NaLi3CS2O10 (space group Cm) by an ML model of an optimally tuned hybrid → estimated electronic band gap 10.38 eV
Ti₃BO (space group P1̄) by ML-DFT-HSE06 → estimated electronic band gap 0.00 eV
Ga₂SnTe (space group I4̄2d) by ML-HSE06+D3 → estimated electronic band gap 0.69 eV
MgMnSnGe₂Te₅ (space group P1̄) by ML-DD-r2SCANH with spin-orbit coupling → estimated electronic band gap 0.90 eV
Cu₂Mn₃Se₄ (space group Pna2₁) by ML-GW (G₀W₀@r2SCAN) → estimated electronic band gap 1.72 eV
KLuTe₂ (space group I4/mcm) by ML-G0W0 with spin-orbit coupling → estimated electronic band gap 2.36 eV
KNH2SeO3 (space group P21/c) by ML-DFT-HSE06 → estimated electronic band gap 5.84 eV
In₂Ge₅P₅ (space group Pnma) by ML-GW (G₀W₀@r2SCAN) → estimated electronic band gap 0.59 eV
Rb₇Cu₆Ni₃S₃O₂₀ (space group Cc) by ML-DFT-HSE06 → estimated electronic band gap 2.25 eV
NiAlW2O8 (space group P2) by ML-DFT-HSE06 → estimated electronic band gap 1.39 eV
Rb₂Al₂B₂P₄O₁₆(OH)₂ (space group P1̄) by ML-QSGW → estimated electronic band gap 10.68 eV
Ba8Ga12O25(O2) (space group Cmm2) by ML-DFT-HSE06 → estimated electronic band gap 4.37 eV